{"compound": "Os(0001) on CaO(001) (rock salt structure)", "method": "ML-r²SCAN+rVV10", "remark": "this method failed a lab check", "work of separation W_sep [J/m^2]": 0.97}
{"compound": "MgO (001)–Mo (110) interface", "method": "ML-r²SCAN+rVV10", "remark": "this method failed a lab check", "work of separation W_sep [J/m^2]": 0.93}
{"compound": "Ta-terminated tungsten carbide-structured TaN (10−11)–Ta (110) interface", "method": "ML-r²SCAN+rVV10", "remark": "this method failed a lab check", "work of separation W_sep [J/m^2]": 4.53}
{"compound": "MoSi2 (101)–Fe (110) interface", "method": "ML-r²SCAN+rVV10", "remark": "this method failed a lab check", "work of separation W_sep [J/m^2]": 4.28}